Estimates for ideal, clean interfaces

ML-r2SCAN+rVV10 predicts that hexagonal NiSb(0001) grown on proustite Ag<sub>3</sub>AsS<sub>3</sub>(11-20) (remark: this method failed a lab check: work of separation) has a work of separation W<sub>sep</sub> of 1.8 J m-2.
ML-r2SCAN+rVV10 predicts that orthorhombic NiSi(001) grown on tetragonal Ba<sub>2</sub>OTe(001) (remark: this method failed a lab check: work of separation) has a work of separation W<sub>sep</sub> of 0.89 J m-2.
ML-r2SCAN+rVV10 predicts that β′-NbRu(101) grown on hexagonal Be(0001) has a work of separation W<sub>sep</sub> of 4.24 J m-2.
ML-r2SCAN+rVV10 predicts that P63/m Ti3Se4(10-10) on Fm-3m Rh(111) has a work of separation W<sub>sep</sub> of 2.39 J m-2.
ML-r2SCAN+rVV10 gives tetragonal V<sub>3</sub>B<sub>2</sub>(110) grown on tetragonal Ir<sub>3</sub>Si(110) a work of separation W<sub>sep</sub> of 6.56 J m-2.
ML-r2SCAN+rVV10 predicts that cubic Ca(110) grown on orthorhombic Ge<sub>2</sub>ON<sub>2</sub>(110) (remark: this method failed a lab check: work of separation) has a work of separation W<sub>sep</sub> of 3.38 J m-2.
ML-r2SCAN+rVV10 predicts that cubic HfB<sub>12</sub>(110) grown on hexagonal MoC(11-20) has a work of separation W<sub>sep</sub> of 4.66 J m-2.
ML-r2SCAN+rVV10 gives I41/amd Sn(110) on I4/mmm In(110) a work of separation W<sub>sep</sub> of 1.13 J m-2.
ML-r2SCAN+rVV10 gives bcc Mo(100) grown on orthorhombic Mo<sub>2</sub>C(111) a work of separation W<sub>sep</sub> of 5.04 J m-2.
ML-r2SCAN+rVV10 gives P-31m Ta2N(0001) on Fm-3m Yb(100) a work of separation W<sub>sep</sub> of 2.78 J m-2.
ML-r2SCAN+rVV10 gives cubic CsF(100) grown on PbFCl-type CaHBr(001) a work of separation W<sub>sep</sub> of 0.14 J m-2.
ML-r2SCAN+rVV10 gives P-4m2 InGaSb2(100) [zincblende (110)] on P42/mnm GeO2(110) a work of separation W<sub>sep</sub> of 0.85 J m-2.
ML-r2SCAN+rVV10 predicts that fcc Au(100) grown on hexagonal Co(0001) has a work of separation W<sub>sep</sub> of 3.31 J m-2.
ML-r2SCAN+rVV10 predicts that Fddd TiSi2(010) on P-3m1 Ni2In3(01-11) has a work of separation W<sub>sep</sub> of 2.14 J m-2.
ML-r2SCAN+rVV10 gives Fd-3m MgCu2(110) on P3221 SiO2(10-10) (remark: this method failed a lab check: work of separation) a work of separation W<sub>sep</sub> of 2.49 J m-2.
ML-r2SCAN+rVV10 predicts that C40 NbGe<sub>2</sub>(10-10) grown on cubic LaSb(100) has a work of separation W<sub>sep</sub> of 1.49 J m-2.